Machine-learning estimates

We ran ML-HSE06 on Cu2Mg5Zn10Te16 [I-42m] and found that its electronic permittivity is 6.67. When Ba2LaAlS5 (barium lanthanum aluminum sulfide) [P-1] is calculated with ML-r2SCAN and r2SCAN+rVV10, the electronic permittivity is 4.83. When NdBiAl2O6 (neodymium bismuth aluminum oxide) [Imm2] is calculated with ML-HSE06, the electronic permittivity is 4.71. We ran ML-HSE06 on C13H17BrN2O [P6_3/mmc] and found that its electronic permittivity is 2.72. When strontium magnesium fluoride [Cmc2_1] is calculated with ML-HSE06, the electronic permittivity is 2.05. We ran ML-r2SCAN and PBEsol+U on CrP4Ru3Te4 [P2_13] and found that its electronic permittivity is 23.2. We ran ML-PBE0 on O7ScSi2Y [C2] and found that its electronic permittivity is 3.02. When GdRhO3 [P63cm] is calculated with ML-HSE06, the electronic permittivity is 5.52. When SrSeO3 [P21/m] is calculated with ML-HSE06, on the structure from r2SCAN+rVV10, the electronic permittivity in HSE06 is 3.21. We ran ML-HSE06 on KN3O11U [R-3c] and found that its electronic permittivity is 2.29. When double perovskite La2MgO6Rh is calculated with ML-PBEsol+U, the electronic permittivity is 7.53. We ran ML-r2SCAN+U and HSE06 on Co3F2O10Si4 [P-1] and found that its electronic permittivity is 2.63.